These calculated values have been blurred a little, so none is exact

formula	symmetry	case	theory	remark	result
zinc-blende GaAs	F-43m	Ga on As's site next to Mg on Ga's site	approximate DFT-HSE06	-	double acceptor level (1-/2-) below Ec 0.01 eV
o-hafnia	#29	Hᵢ-V_Hf associate	approximate DFT-HSE06	v_Hf–H_i(-5) may not be converged	transition level (3-/5-) below Ec 1.04 eV